Predictions of a model fitted to DFT for real and hypothetical materials (not first-principles results)

ML-r2SCAN+rVV10 gives glassy Al0.78Y0.15Si0.05P0.02O1.545 (remark: a learned potential made the glass) a formation energy of -3.3 eV/atom.